Surrogate-model predictions for real and hypothetical materials (not simulated directly)

Ni<sub>4</sub>Fe<sub>2</sub>YLa<sub>2</sub> in P6<sub>3</sub>/mmc, #194
functional: ML-PBEsol
modulus of elasticity in shear: 30.1 GPa

GaAs<sub>1−x</sub>P<sub>x</sub> (x = 0.125)/ZnTe grown on InP(001)
functional: ML-HSE06 + SOC
remark: this method failed a lab check
valence band discontinuity ΔE<sub>v</sub> (positive if higher in GaAs<sub>0.875</sub>P<sub>0.125</sub>): 0.05 eV

RhAuSr<sub>2</sub>O<sub>6</sub> in C2/m, #12
functional: ML-HSE06
estimated bandgap energy: 1.55 eV

In<sub>5</sub>AlTa<sub>3</sub>N<sub>11</sub> in Imma, #74
functional: ML-r²SCANh
remark: without LO-TO splitting
ω<sub>max</sub>(Γ): 810 1/cm